Output of a DFT surrogate for real and hypothetical materials

With ML-r²SCAN, we obtain for Sc₃Zn₂₁Ag₄Au₁₂ [#82] (remark: probably metallic, and in good metals electrons carry most of the heat) a κ_min of 0.62 W/(m K). Calculations on CaIn4Ga3Bi4 [Cmmm] with ML-r²SCAN (remark: probably metallic, and in good metals electrons carry most of the heat) yield a κ_min of 0.27 W/(m K). With ML-r²SCAN, we obtain for MgNi₆P₄ [#187] (remark: probably metallic, and in good metals electrons carry most of the heat) a κ_min of 1.3 W/(m K). Calculations on Sc3Cu2In [P4/mmm] with ML-r²SCAN (remark: probably metallic, and in good metals electrons carry most of the heat) yield a κ_min of 0.8 W/(m K). Calculations on Tb₅HfMg₂₄V₂Pd₉ [#123] with ML-r²SCAN (remark: probably metallic, and in good metals electrons carry most of the heat) yield a κ_min of 0.71 W/(m K). With ML-r²SCAN, we obtain for Zr₂Mg₂SbAs [#107] (remark: probably metallic, and in good metals electrons carry most of the heat) a κ_min of 0.81 W/(m K). Calculations on GeNb₄S₈ [#119] with ML-r²SCAN (remark: probably metallic, and in good metals electrons carry most of the heat) yield a κ_min of 0.9 W/(m K). With ML-r²SCAN, we obtain for Ca28AlCoSi21Ir9 [I-4m2] (remark: probably metallic, and in good metals electrons carry most of the heat) a κ_min of 0.76 W/(m K).